Estimates, from a fitted model

Columns: ML-estimated T_m [kelvins]; ML-estimated heat of formation [eV/atom]; ML-estimated Debye temperature [K]; ML-estimated Young modulus [GPa]; ML-estimated shear modulus [gigapascals]
YCrTe₃ = 1455 -1.0 212 61 25
K₂CeCl₅ = 930 -2.5 215 27.9 11
Tl₂CdSnS₄ = 958 -0.52 163 33.7 13
Cr0.98Mn0.02 [Im-3m] = 2083 0.06 609 273 110
La3Se = 1744 -1.1 192 66 26
cesium hexabromoselenate(IV) = 899 -1.1 125 18.1 7.1
tellurium(II) chloride = 481 -0.51 148 21.1 8
Yb₆RuO₁₂ = 2156 -3.2 374 164 62
TlPb₂I₅ = 656 -0.62 101 20.4 7.9
AgAsSbS₃ = 725 -0.23 190 33.7 14
SrCoSiO₄ = 1751 -2.8 463 117 46
Na₂MgH₄ = 770 -0.29 571 55 24
Sr₃AsN = 1689 -1.1 307 94 40
KBaF₃ = 1324 -3.7 281 49.2 19
Li2P = 1224 -0.72 542 75 32
niobium diphosphide [No. 12] = 1912 -0.77 599 277 120
SbF5 = 374 -2.3 234 34.3 14
GaFeRh₂ = 1579 -0.51 333 190 71
Cl₅I = 323 -0.32 141 13.5 5.2
HoP₃ = 1526 -0.9 344 114 47
TlH₄CSb = 453 0.10 158 17.2 6.9
La₂Pb = 1717 -0.64 168 61 23
H₂C₂O₃ = 280 -0.78 279 15.4 6.2
scandium(II) fluoride = 1421 -3.7 476 106 41
Rb₆La₂EuHI₁₃ = 857 -1.7 110 15.9 6.2
CdTe₃ [No. 113] = 772 -0.21 159 35.6 14
K2ZnBi2Se5 = 1006 -0.77 169 35.9 14
ZrCd = 1432 -0.18 261 99 37
scandium(III) iodide = 1009 -1.4 134 23.5 9
ZnSb2 [P21/c] = 817 -0.13 234 63 24
TiPdSi = 1928 -0.9 477 237 90
Au₃O₄F = 978 -0.23 231 83 32